Surrogate-model predictions

ML-predicted r2SCAN+rVV10 run on film of Fd-3m LuRh2(100) on Fm-3m CaF2(110) (remark: this method failed a lab check: work of separation) finished: work of separation W_sep = 1.27 J m-2
ML-predicted r2SCAN+rVV10 run on film of R-3m KErTe2(10-14) on I-42d CuGaSe2(110) finished: work of separation W_sep = 0.41 J m-2
ML-predicted r2SCAN+rVV10 run on film of I4/mmm Pt2Si(100) on R-3m Ti5Al2C3(0001) finished: work of separation W_sep = 4.5 J m-2
ML-predicted r2SCAN+rVV10 run on film of Im-3m K(110) on P-6m2 ZrTe(10-10) finished: work of separation W_sep = 0.79 J m-2